Learned estimates of DFT results (not calculations):

| Formula | Symmetry | Case | Method | Unrelaxed E_form [eV] |
|---|---|---|---|---|
| BCNa | P6_3/mmc, no. 194 | neutral C monovacancy (VC), in the carbon-rich limit | ML-DFT-r2SCAN | 4.56 |
| Sr4Sb3 | I-43d | neutral Sr vacancy, Sr-rich | ML-r2SCAN+rVV10 | 3.63 |